Estimates, from a fitted model

Columns: ML-estimated formation enthalpy [eV per atom]; ML-estimated thermal conductivity [W/m·K]; ML-estimated Debye temperature [K]
Co2Ni(VO4)2: -1.92, 2.89, 485
AgAsCSe: 0.31, 0.98, 147
Si7Ni3: -0.29, 54, 505
VCd6: 0.06, 24.1, 200
K6MnS3O10: -1.96, 1.40, 317
Sn3B: 0.00, 25.1, 223
VB6 (Pm-3m): -0.20, 42.5, 1029
BaMg(TiO3)2 (R-3m): -3.34, 2.59, 490
In9Pt13: -0.52, 18.1, 256
Al9Cu3In: -0.12, 74, 395
SmIr: -0.64, 28.2, 202
SiP3 (R-3m, #166): -0.17, 22.6, 456
ordered In0.5Ga0.5: -0.03, 67, 159
KEu2LaS2O11: -2.76, 3.17, 367
H2Br: -0.22, 2.61, 143
Y7Ir3: -0.66, 1.47, 201